These calculated values have been blurred a little, so none is exact

monoclinic HfO2 in P21/c, nearest-neighbor pair of niobium on the hafnium site and substitutional nitrogen on the oxygen sublattice / approximate HSE06 / binding energy for E_F pinned at the conduction band's bottom -0.2 eV